Neural-network predictions for real and hypothetical materials (not calculations).

At the ML-DFT (r2SCAN) level, Sr<sub>9</sub>Mg<sub>4</sub>Pd [No. 194] shows a shear modulus of 8.5 GPa.
At the ML-r2SCAN+U level, K<sub>6</sub>CoF<sub>8</sub> [No. 166] shows a shear modulus of 17.8 GPa.
At the ML-DFT (r2SCAN) level, Mg<sub>2</sub>ZnO<sub>2</sub>Cl<sub>2</sub> [No. 64] shows a shear modulus of 34.2 GPa.
According to ML-DFT (r2SCAN), Y2Ir3Sn3 [Pmmm] has a shear modulus of 53 GPa.
According to ML-DFT (r2SCAN), TiAl4Fe7B8 [I41/amd] has a shear modulus of 163 GPa.
According to ML-r2SCAN+rVV10, LiSb [P4/mmm] has a shear modulus of 15.6 GPa.
At the ML-DFT (r2SCAN) level, IrAl<sub>7</sub>Si<sub>16</sub> [No. 225] shows a shear modulus of 42.5 GPa.
At the ML-DFT (r2SCAN) level, Re2AlSi2 [Fd-3m] shows a shear modulus of 97 GPa.